Estimated by a model fitted to DFT

Q: What does ML-estimated r2SCAN+rVV10 give for a Pm-3m PrCd(111)/Fm-3m KBr(100) junction (remark: this method failed a lab check: work of separation)?
A: The work of interfacial separation is 0.41 J m⁻².

Task: estimate the ML-estimated r2SCAN+rVV10 result for a Fm-3m NiSi2(110)/I41/amd LuPO4(100) junction (remark: this method failed a lab check: work of separation).
Answer: work of interfacial separation 0.4 J m⁻²

Q: What does ML-estimated r2SCAN+rVV10 give for a P63/mmc Tc(10-10)/P63/mmc Zr(0001) junction?
A: The work of interfacial separation is 4.87 J m⁻².

Q: What does ML-estimated r2SCAN+rVV10 give for Ce(111) on Mo2C(101) (ζ-Fe2N structure) (remark: this method has passed no lab check, and failed one on pairs that react)?
A: The work of separation (WoS) is 3.83 J m⁻².

Task: estimate the ML-estimated r2SCAN+rVV10 result for a Cmcm CaTi2O4(001)/P6/mmm CoSn(0001) junction.
Answer: work of interfacial separation 1.99 J m⁻²

Task: estimate the ML-estimated r2SCAN+rVV10 result for a Cmcm ZrSi2(010)/I4/mcm Zr2Ni(110) junction.
Answer: work of interfacial separation 4.46 J m⁻²

Q: What does ML-estimated r2SCAN+rVV10 give for a F-43m InAs(110)/Fm-3m PbSe(100) junction?
A: The work of interfacial separation is 0.32 J m⁻².

Task: estimate the ML-estimated r2SCAN+rVV10 result for a P6/mmm TiB2(0001)/Pnma Ir2Si(001) junction.
Answer: work of interfacial separation 5.75 J m⁻²

Task: estimate the ML-estimated r2SCAN+rVV10 result for a P-3m1 Nd2O2Se(01-11)/Pna21 MgSiN2(100) junction.
Answer: work of interfacial separation 1.5 J m⁻²

Q: What does ML-estimated r2SCAN+rVV10 give for a P-3m1 PtSe2(0001)/Fd-3m Bi2Ir2O7(111) junction?
A: The work of interfacial separation is 1.19 J m⁻².

Q: What does ML-estimated r2SCAN+rVV10 give for a R-3 CaSnO3(01-12)/P-3m1 Hf2N2S(0001) junction?
A: The work of interfacial separation is 1.69 J m⁻².

Task: estimate the ML-estimated r2SCAN+rVV10 result for La(001)/Ti-terminated Ti5Si3(10−11) (remark: this method has passed no lab check, and failed one on pairs that react).
Answer: work of separation (WoS) 2.56 J m⁻²

Task: estimate the ML-estimated r2SCAN+rVV10 result for a Pm-3m HfIr3(100)/F-43m GaAs(100) junction (remark: this method failed a lab check: work of separation).
Answer: work of interfacial separation 4.08 J m⁻²

Task: estimate the ML-estimated r2SCAN+rVV10 result for F-43m TiNiSn(110) on R-3 Ba2BiSbO6(01-12).
Answer: work of interfacial separation 1.4 J m⁻²

Task: estimate the ML-estimated r2SCAN+rVV10 result for a Pnma LaAsTe(100)/R-3m Bi2Se3(0001) junction.
Answer: work of interfacial separation 0.54 J m⁻²

Task: estimate the ML-estimated r2SCAN+rVV10 result for a Pnma SrRuO3(100)/Pnma NdScO3(100) junction (remark: this method failed a lab check: work of separation).
Answer: work of interfacial separation 3.34 J m⁻²

Q: What does ML-estimated r2SCAN+rVV10 give for a Pm-3m CsAu(110)/Pnma LaYO3(001) junction?
A: The work of interfacial separation is 0.86 J m⁻².

Task: estimate the ML-estimated r2SCAN+rVV10 result for a C2/m Sr2Ru3O10(10-1)/Pm-3m LiTl(100) junction.
Answer: work of interfacial separation 3.21 J m⁻²

Q: What does ML-estimated r2SCAN+rVV10 give for a P4mm BaTiO3(110)/P-4m2 InGaP2(100) [zincblende (110)] junction?
A: The work of interfacial separation is 1.21 J m⁻².

Q: What does ML-estimated r2SCAN+rVV10 give for P6/mmm MgB2(10-11) on F-43m ZnTe(111)B (remark: this method failed a lab check: work of separation)?
A: The work of interfacial separation is 0.81 J m⁻².

Q: What does ML-estimated r2SCAN+rVV10 give for a Pnma SrRuO3(010)/Pm-3m VRh3(110) junction?
A: The work of interfacial separation is 4 J m⁻².

Task: estimate the ML-estimated r2SCAN+rVV10 result for a Pm-3m TiIr3(110)/Fd-3m HfMo2(110) junction.
Answer: work of interfacial separation 6.47 J m⁻²

Q: What does ML-estimated r2SCAN+rVV10 give for Im-3m Nb(110) on C2/m Ni3Sn4(001)?
A: The work of interfacial separation is 3.25 J m⁻².

Q: What does ML-estimated r2SCAN+rVV10 give for a Pm-3m Pd3Sn(111)/P63/mmc GaSe(0001) junction (remark: this method failed a lab check: work of separation)?
A: The work of interfacial separation is 0.67 J m⁻².